# A fitted model's guesses for materials that may not exist (not calculations)

Task: estimate the ML-r2SCAN+rVV10 with HSE06 band edges result for Cmcm CrB(111) on Aea2 Si2CN4(100) (remark: this method failed a lab check).
Answer: n-type barrier height 3.2 eV

Q: What does ML-r2SCAN+rVV10 with HSE06 band edges give for Fm-3m TiN(100) on Im-3 CoSb3(110) (remark: this method failed a lab check)?
A: The n-type barrier height is 0.7 eV.

Q: What does ML-r2SCAN+rVV10 with HSE06 band edges give for Pnma HfSi(110) on R-3m YOF(0001) (remark: this method failed a lab check)?
A: The n-type barrier height is 2.1 eV.

Q: What does ML-r2SCAN+rVV10 with HSE06 band edges give for C2/c Cu6Sn5(001) on R-3 MgTiO3(0001), fit 3 (remark: this method failed a lab check)?
A: The n-type barrier height is 1.4 eV.

Task: estimate the ML-r2SCAN+rVV10 with HSE06 band edges result for a tetragonal Zr2Ni(110) contact to orthorhombic Al4CO4(110) (remark: this method failed a lab check).
Answer: n-type barrier height 1.8 eV

Task: estimate the ML-r2SCAN+rVV10 with HSE06 band edges result for a rutile RuO2(100) contact to loellingite FeAs2(101) (remark: this method failed a lab check).
Answer: n-type barrier height 0.7 eV

Q: What does ML-r2SCAN+rVV10 with HSE06 band edges give for Pnnm PtGe2(110) on I41/a NbO2(101) (remark: this method failed a lab check)?
A: The n-type barrier height is 0.4 eV.

Task: estimate the ML-r2SCAN+rVV10 with HSE06 band edges result for an anti-ThCr2Si2-type La2BiO2(103) contact to trigonal SrMg2As2(0001) (remark: this method failed a lab check).
Answer: n-type barrier height 1.0 eV

Q: What does ML-r2SCAN+rVV10 with HSE06 band edges give for a L21 Co2FeAl(100) contact to orthorhombic CaTiO3(010) (remark: this method failed a lab check)?
A: The n-type barrier height is 0.7 eV.

Task: estimate the ML-r2SCAN+rVV10 with HSE06 band edges result for Fm-3m Ag(100) on Pnma Ca2Si(100) (remark: this method failed a lab check).
Answer: n-type barrier height 0.4 eV

Task: estimate the ML-r2SCAN+rVV10 with HSE06 band edges result for a γ′-Cu3Al(100) contact to hexagonal Ba4Ta2O9(0001) (remark: this method failed a lab check).
Answer: n-type barrier height 4.7 eV

Task: estimate the ML-r2SCAN+rVV10 with HSE06 band edges result for a trigonal Ta2C(0001) contact to cubic ZnGa2O4(100) (remark: this method failed a lab check).
Answer: n-type barrier height 0.5 eV

Q: What does ML-r2SCAN+rVV10 with HSE06 band edges give for Pm-3m LaZn(100) on R-3 Y6WO12(10-11) (remark: this method failed a lab check)?
A: The n-type barrier height is 0.2 eV.

Q: What does ML-r2SCAN+rVV10 with HSE06 band edges give for a tetragonal CoSn2(101) contact to tetragonal TeO2(110) (remark: this method failed a lab check)?
A: The n-type barrier height is 2.0 eV.

Q: What does ML-r2SCAN+rVV10 with HSE06 band edges give for a bcc Cr(100) contact to tetragonal MgF2(101) (remark: this method failed a lab check)?
A: The n-type barrier height is 2.5 eV.

Task: estimate the ML-r2SCAN+rVV10 with HSE06 band edges result for an orthorhombic Cu3Sn(100) contact to rhombohedral IrF3(0001) (remark: this method failed a lab check).
Answer: n-type barrier height 2.1 eV

Q: What does ML-r2SCAN+rVV10 with HSE06 band edges give for an orthorhombic Ni3B(010) contact to orthorhombic MgB7(011) (remark: this method failed a lab check)?
A: The n-type barrier height is 1.2 eV.

Task: estimate the ML-r2SCAN+rVV10 with HSE06 band edges result for a TiSi2(010) (Fddd) contact to antifluorite K2Te(111) (remark: this method failed a lab check).
Answer: n-type barrier height 0.9 eV

Q: What does ML-r2SCAN+rVV10 with HSE06 band edges give for a hexagonal YB2(10-11) contact to cubic SrO(100) (remark: this method failed a lab check)?
A: The n-type barrier height is 1.0 eV.

Q: What does ML-r2SCAN+rVV10 with HSE06 band edges give for a monoclinic Nb2Se(100) contact to cubic BeS(110) (remark: this method failed a lab check)?
A: The n-type barrier height is 1.2 eV.

Q: What does ML-r2SCAN+rVV10 with HSE06 band edges give for a cubic Ir(100) contact to tetragonal ZnF2(110) (remark: this method failed a lab check)?
A: The n-type barrier height is 2.2 eV.

Task: estimate the ML-r2SCAN+rVV10 with HSE06 band edges result for a tetragonal MoSi2(101) contact to trigonal Ge2Sb2Te5(0001) (remark: this method failed a lab check).
Answer: n-type barrier height 0.0 eV

Q: What does ML-r2SCAN+rVV10 with HSE06 band edges give for a cubic SrTl(110) contact to cubic ZrS2(111) (remark: this method failed a lab check)?
A: The n-type barrier height is 0.1 eV.

Q: What does ML-r2SCAN+rVV10 with HSE06 band edges give for a tetragonal CuAl2(101) contact to monoclinic Bi2O3(010) (remark: this method failed a lab check)?
A: The n-type barrier height is 0.8 eV.